Crystal, Symmetry, System, Functional, Remark, Result
trigonal Nd₂O₂S (0001) contacted by rutile IrO₂ (110), -, -, ML-r2SCAN+rVV10 with HSE06 band edges, this method failed a lab check; 4f levels left out, hole barrier height 1.29 eV
orthorhombic O5 Sb1 Ta1, "P2₁2₁2₁, no. 19", Ta on the Sb site (Ta_Sb), ML-HSE06 hybrid DFT, further charges may be stable, (+1/0) charge transition level below the CBM 3.33 eV
triclinic Mg2 Y13, "P1̄, no. 2", -, ML-r2SCAN meta-GGA, -, elastic constant C33 71 GPa
Ca2SnSe5, Cm, -, ML-r2SCAN+rVV10, -, atomisation energy per atom 3.91 eV per atom
triclinic As3 In6 P3 Te2 Zn2, "P1, no. 1", calculated at 300 K, ML-r2SCAN+rVV10, -, 50% quantile of the κL-weighted phonon frequency distribution 33.5 cm^-1
CuAlSi2Se6, R3, "Si vacancy, in the growth that favours it most", ML-r2SCAN+rVV10 with HSE06 band edges, further charges may be stable, defect formation energy at the valence band maximum (q = 0) 1.74 eV
orthorhombic Ga2 Zr1, "Cmcm, no. 63", -, ML-r2SCAN meta-GGA, -, volume 17.7 Å3/atom
SrFe3C, Pm-3m, -, ML-r2SCAN meta-GGA, -, volume 14.5 Å3/atom